These calculated values have been blurred a little, so none is exact

approximate hybrid DFT (HSE06) predicts that interstitial S (S<sub>i</sub>) diffusion in disilicon dinitride oxide [Cmc2<sub>1</sub>] (orthorhombic, q=-2) has a migration barrier along [0 0 1] of 1 eV. approximate hybrid DFT (HSE06) predicts that the C-Cu pair (C<sub>O</sub>–Cu<sub>i</sub>) in monoclinic hafnium oxide [P2<sub>1</sub>/c] (remark: the host may rearrange around C_O–Cu_i(-3); a level of C_O–Cu_i may be missing) has a (−3/−1) level relative to the valence band maximum of 5.6 eV. approximate hybrid DFT (HSE06) predicts that Mg on Zr's site next to Ti on Zr's site in monoclinic ZrO2 [P21/c] (remark: the host may rearrange around Mg_Zr–Ti_Zr(+1)) has a (0/+1) level relative to the valence band maximum of 0.22 eV. approximate hybrid DFT (HSE06) predicts that the Na-vacancy pair (Na<sub>Zn</sub>–V<sub>O</sub>) in wurtzite zinc oxide has a (−1/+1) level relative to the valence band maximum of 2.33 eV. approximate hybrid DFT (HSE06) predicts that the C-F pair (C<sub>Si</sub>–F<sub>i</sub>) in 4H-silicon carbide (remark: C_Si–F_i can rearrange into a lower defect) has an E<sub>bind</sub> ((C<sub>Si</sub>-F<sub>i</sub>)<sup>-1</sup> formed from C<sub>Si</sub><sup>0</sup> + F<sub>i</sub><sup>-1</sup>, energy cost of separating the pair) of -0.29 eV. approximate hybrid DFT (HSE06) gives the Cu-N pair (Cu<sub>Ga</sub>–N<sub>As</sub>) in zincblende gallium arsenide an E<sub>bind</sub> ((Cu<sub>Ga</sub>-N<sub>As</sub>)<sup>-2</sup> formed from Cu<sub>Ga</sub><sup>-2</sup> + N<sub>As</sub><sup>0</sup>, energy cost of separating the pair) of -0.3 eV. approximate hybrid DFT (HSE06) gives Sc on Hf's site next to interstitial H in HfZrO4 [Pc] (an ordered alloy) an E<sub>bind</sub> ((Sc<sub>Hf</sub>-H<sub>i</sub>)<sup>0</sup> formed from Sc<sub>Hf</sub><sup>-1</sup> + H<sub>i</sub><sup>+1</sup>, energy cost of separating the pair) of 0.55 eV. approximate hybrid DFT (HSE06) gives the Hf-La pair (Hf<sub>Al</sub>–La<sub>Al</sub>) in α-alumina (remark: some electrons of Hf_Al–La_Al(-2) may be the host's own; the host may rearrange around Hf_Al–La_Al(-2); some electrons of Hf_Al(-2) may be the host's own) an E<sub>bind</sub> ((Hf<sub>Al</sub>-La<sub>Al</sub>)<sup>-2</sup> formed from Hf<sub>Al</sub><sup>-2</sup> + La<sub>Al</sub><sup>0</sup>, energy cost of separating the pair) of 0.92 eV. approximate hybrid DFT (HSE06) predicts that the P-Si pair (P<sub>Si</sub>–Si<sub>i</sub>) in diamond cubic silicon [Fd-3m] (remark: P_Si–Si_i(+1) has rearranged away from the named sites; P_Si–Si_i(0) has rearranged away from the named sites) has a (0/+1) level relative to the valence band maximum of 0.31 eV. approximate hybrid DFT (HSE06) predicts that the Be-vacancy pair (Be<sub>Al</sub>–V<sub>Al</sub>) in wurtzite aluminum nitride [P6<sub>3</sub>mc] (remark: Be_Al–v_Al can rearrange into a lower defect; v_Al can rearrange into a lower defect) has an E<sub>bind</sub> (neutral defects, energy cost of separating the pair) of 0.78 eV. approximate hybrid DFT (HSE06) gives interstitial S (S<sub>i</sub>) diffusion in gallium nitride [P6<sub>3</sub>mc] (wurtzite, q=0) an energy barrier for migration within the (0 0 1) plane of 1.11 eV. approximate hybrid DFT (HSE06) predicts that the F-F pair (F<sub>O</sub>–F<sub>O</sub>) in anatase titanium dioxide has an E<sub>bind</sub> ((F<sub>O</sub>-F<sub>O</sub>)<sup>+2</sup> formed from F<sub>O</sub><sup>+1</sup> + F<sub>O</sub><sup>+1</sup>, energy cost of separating the pair) of 0.02 eV.